These calculated values have been blurred a little, so none is exact

approximate HSE06 run on zinc-blende ZnTe, Cl on Te's site next to a vacancy of Te (remark: the host may rearrange around Cl_Te–v_Te(+1); the host may rearrange around Cl_Te–v_Te(-1)) finished: E(+1/-1) − E_VBM = 1.53 eV
approximate HSE06 run on diamond, complex of a S_C substitution and tin replacing a carbon atom (remark: S_C–Sn_C(-1) has rearranged away from the named sites; the host may rearrange around S_C–Sn_C(-1); S_C–Sn_C(-1) may not be converged; S_C–Sn_C(-2) has rearranged away from the named sites; the host may rearrange around S_C–Sn_C(-2); S_C–Sn_C(-2) may not be converged) finished: -1/-2 level, VBM-referenced = 4.87 eV
approximate HSE06 run on wurtzite AlN, Ti occupying one Al site next to one Ga atom in place of a host Al atom finished: 0/-1 ionization level above the VBM = 4.72 eV
approximate HSE06 run on β-Ga2O3, Li on Ga's site next to S on O's site (remark: Li_Ga–S_O(+4) has rearranged away from the named sites) finished: position of the +4/+2 level above the VBM = 2.44 eV
approximate HSE06 run on 4H-SiC, S_C-C_i complex (remark: S_C–C_i(+3) is lower with its parts further apart; the host may rearrange around S_C–C_i(+3); S_C–C_i(+2) is lower with its parts further apart) finished: +3/+2 level, VBM-referenced = 0.19 eV
approximate HSE06 run on monoclinic HfO2, La-on-Hf substitution and the Zr_Hf substitutional defect on neighbouring sites finished: transition level above valence band (0/-1) = 1.07 eV
approximate HSE06 run on low quartz (SiO2), nearest-neighbor pair of Zr substituting for Si and a S atom occupying an O site (remark: the host may rearrange around S_O–Zr_Si(+2)) finished: transition level above valence band (+2/+1) = 0.96 eV
approximate HSE06 run on wurtzite GaN, single Sn atom replacing Ga and Sn occupying one Ga site side by side (remark: at or just beyond a band edge in HSE06) finished: transition level above valence band (+1/0) = 3.58 eV